Within ML-DFT-r2SCAN, Au₃Cu₂Fe₂₁HfMg₆ (space group P3̄m1) is found to have a lowest of the three principal unscreened plasma energies of 3.80 eV.
Within ML-DFT-r2SCAN, CeMnSe₃ (space group Pnma) is found to have a lowest of the three principal unscreened plasma energies of 0.76 eV.
CuGeMg₁₄ (space group P6̄m2) was studied in ML-DFT-r2SCAN, where its lowest of the three principal unscreened plasma energies equals 4.75 eV.
Within ML-DFT-r2SCAN, AlCa₂ (space group I4/mmm) is found to have a lowest of the three principal unscreened plasma energies of 4.06 eV.